Machine-learning estimates, not calculations

| Crystal | Symmetry | Case | Theory | Result |
|---|---|---|---|---|
| SiC | F-43m | phosphorus migration by the interstitial mechanism, 3C, charge +1 | ML-r2SCAN | long-range migration barrier 1.94 eV |
| ZrO2 | P21/c | vacancy-assisted As on Zr sites (with V_Zr) in charge state -3, monoclinic | ML-estimated r2SCAN | energy barrier for diffusion (excluding formation) 3.23 eV |
| ZnSe | F-43m | Y migration by the vacancy mechanism, zinc-blende, on Zn's site, paired with a vacancy of Zn, charge -1 | ML-predicted r2SCAN | diffusion barrier 1.65 eV |
| zinc-blende AlAs | - | Ge atom at an interstitial site carrying total charge +2 | surrogate r2SCAN | migration barrier 1.43 eV |